HfO4Pt (I41/a)
functional: ML-r2SCAN, quasi-harmonic to first order
mean linear thermal expansion coefficient at 300 K from r2SCAN: 5 10⁻⁶/K

Mg2Zr2N3 (R-3m)
functional: ML-r2SCAN
average linear thermal expansivity at T = 300 K: 9 10⁻⁶/K

Fe3GaN (Pm-3m)
functional: ML-r2SCAN, quasi-harmonic to first order
mean linear thermal expansion coefficient at 300 K from r2SCAN: 13 10⁻⁶/K

ThSc2Mg (P4/mmm)
functional: ML-r2SCAN, quasi-harmonic to first order
mean linear thermal expansion coefficient at 300 K from r2SCAN: 12 10⁻⁶/K

Cr2Nb (Fd-3m)
functional: ML-r2SCAN
average linear thermal expansivity at T = 300 K: 5 10⁻⁶/K

Hf2Pd3P3 (Pnma)
functional: ML-r2SCAN, quasi-harmonic to first order
mean linear thermal expansion coefficient at 300 K from r2SCAN: 11 10⁻⁶/K

GaTl3Sb4 (P-43m)
functional: ML-r2SCAN
average linear thermal expansivity at T = 300 K: 8 10⁻⁶/K

BeZn3Se4 (P-43m)
functional: ML-r2SCAN
average linear thermal expansivity at T = 300 K: 8 10⁻⁶/K